At the ML-DFT-r2SCAN level, Ga3In2Al (P4/mmm) shows a bulk modulus of 54 GPa.

According to ML-DFT-r2SCAN, K2Ti5N7 (R-3m, rhombohedral) has a bulk modulus of 177 GPa.

According to ML-DFT-r2SCAN, Sr2ZnAl3 (R-3m) has a bulk modulus of 49.8 GPa.

At the ML-DFT-r2SCAN level, NiPd6InTe (P4/mmm) shows a bulk modulus of 150 GPa.